Q: What does ML-r2SCAN+rVV10 with HSE06 band edges give for Fdd2 Ag2O3(010) on I4/mmm La2O2Te(102), fit 2?
A: The hole barrier from Ag2O3 into La2O2Te is -1.29 eV.

Task: estimate the ML-r2SCAN with hybrid band edges result for amorphous Sr0.6Hf0.4O1.4 in contact with Si (remark: a learned potential made the glass; this method failed a lab check).
Answer: conduction band offset (CBO, barrier for electrons) 1.35 eV